Neural-network predictions for real and hypothetical materials (not calculations)

Formula & Symmetry & System & Functional & k$_{L}$ (no isotope scattering) [W/(m K)] \\
\hline
Ba$_{2}$FeScO$_{5}$ & R$\bar{3}$m & at 300 kelvin & ML-r²SCAN+U & 4 \\